# A fitted model's guesses

With ML-r²SCAN+rVV10, we obtain for amorphous Ta77Sr15Ge8 oxide (remark: a learned potential made the glass) a mass density (ρ) of 7.0 g/cc. With ML-r2SCAN, we obtain for a neutral vacant Pd site in dipalladium silicide (Pnnm) (Pd-rich chemical potentials) a formation energy of 1.8 eV. With ML-r²SCAN, from the Fermi surface, we obtain for CsFrK₅GaAs₂ (P1) an average Drude plasma frequency of 1.1 eV. With ML-r2SCAN, we obtain for the (112) facet of Bi₂Pd₂Ag (Immm) a work function Φ of 4.3 eV. Calculations on the Al₀.₆₈₇₅Ga₀.₃₁₂₅As₀.₆₈₇₅P₀.₃₁₂₅/GaAs₀.₈₁₂₅P₀.₁₈₇₅ interface, (001) orientation, at the in-plane lattice constant of GaAs₀.₆₈₇₅Sb₀.₃₁₂₅ with ML-HSE06 with spin–orbit coupling (remark: this method failed a lab check) yield a valence-band edge of the first layer above that of the second layer of -0.4 eV. With ML-r²SCAN+rVV10, we obtain for Zn₂(O₂)N₂ (C2/m) a bulk elastic modulus of 56 GPa. With ML-r²SCAN+rVV10, we obtain for PoSe (Pnma) an isotopically pure average lattice thermal conductivity at 300 K (r2SCAN, BTE) of 1.6 W/(m·K). With ML-HSE06, we obtain for SrCrF₅ (C2/c) a predicted electronic band gap of 5.1 eV. With ML-r²SCAN, quasi-harmonic to first order, we obtain for Ho4CoNi (Pmc21) a mean linear thermal expansion coefficient at 300 K from r2SCAN of 11 ×10⁻⁶ K⁻¹. Calculations on the β-In₀.₂₅Ga₁.₇₅O₃/β-Al₀.₇₅In₀.₅Ga₀.₇₅O₃ interface, (−201) orientation, at the in-plane lattice constant of β-In₀.₂₅Ga₁.₇₅O₃ with an ML model of a dielectric-dependent hybrid with spin–orbit coupling (remark: this method failed a lab check) yield a conduction-band edge of the second layer above that of the first layer of 0.3 eV. Calculations on NbNi₆As (Pm-3m) with ML-r2SCAN yield a ΔEf of -0.2 eV per atom. Calculations on the (101) facet of Ba₂GaSbS₅ (Pnma) with ML-r²SCAN+rVV10 yield an ionization potential of 4.8 eV. With ML-r²SCAN+rVV10 with HSE06 band edges, we obtain for Ir(001) on lithium niobate-structured LiTaO₃(10−10) a barrier height ΦBn of 1.9 eV. Calculations on beryllium diiodide (Ibam) with ML-r²SCAN and r²SCAN+rVV10 yield a static dielectric constant ε0 of 4.6. With ML-r2SCAN, we obtain for Nb2Mn3Co (P3112) a plasma frequency of 1.6 eV. Calculations on Ag4GaP10 (I-43m) with ML-r2SCAN yield a predicted electronic band gap of 0.0 eV. With ML-RPBE, we obtain for the (100) facet of ordered BeSe₀.₈₇₅S₀.₁₂₅ (P-1) a N adsorption energy (RPBE) of 1.6 eV. With ML-r²SCAN+rVV10, we obtain for the SiP bilayer (remark: this method failed a lab check) a W_sep of 0.25 J m⁻². With ML-r²SCAN+rVV10, we obtain for Ba₃In₈Al₃ (Immm) a plasma frequency of 3.7 eV. With ML-r2SCAN, we obtain for a-ZrO₂ with a Co₃La overlayer (remark: a learned potential made the glass) a rigid work of separation of 2.7 J m⁻². With ML-r²SCAN+rVV10, we obtain for TlScSe2 (C2) a bulk elastic modulus of 42 GPa. With ML-r²SCAN+U, we obtain for K₆Mn₅O₆ (Cmmm) a predicted electronic band gap of 0.4 eV. Calculations on Sr2Ca2MnFe3S12 (Pm) with ML-HSE06 yield a predicted electronic band gap of 0.2 eV. Calculations on Ni3Ta7O20 (P4/mbm) with ML-r2SCAN yield a predicted electronic band gap of 0.0 eV. Calculations on hexagonal InN(0001)A grown on cubic Ge(100) with ML-r²SCAN+rVV10 with HSE06 band edges yield a valence-band edge of the film above that of the substrate of -1.3 eV. With ML-HSE06 with spin–orbit coupling, we obtain for the In₀.₃₇₅Al₀.₆₂₅As₀.₃₇₅Sb₀.₆₂₅/AlSb interface, (001) orientation, at the in-plane lattice constant of GaSb (remark: this method failed a lab check) a valence-band edge of the first layer above that of the second layer of 0.0 eV. Calculations on FeTi6SbO16 (P2) with ML-r²SCAN+U (remark: without LO-TO splitting) yield a maximum zone-center phonon frequency (no LO-TO splitting) of 816 cm^-1. With ML-HSE06, we obtain for glassy Ta₀.₃₅Si₀.₃₄Al₀.₂₃Y₀.₀₈O₁.₁₈N₀.₅₆ (remark: a learned potential made the glass) a predicted bandgap with tail states of 3.6 eV. With ML-r2SCAN, we obtain for the (10-1) facet of Mg₂ScTaO₆ (P2₁/c) (from the bulk band edges) an ionization potential of 7.1 eV. With ML-r²SCAN with HSE06 band edges, we obtain for N on the Zn site in Zn(NH₂)Cl (Pna2₁) (under the most favorable growth conditions for the defect) (remark: further charges may be stable) a midgap formation energy of 4.1 eV. With ML-r2SCAN, we obtain for the (100) facet of dizinc titanate (C2/m) an ionization potential of 6.2 eV. Calculations on amorphous Sb14Y16Ge14Te37Se19 with an ML model of a learned potential yield a mass density (ρ) of 5.4 g/cc.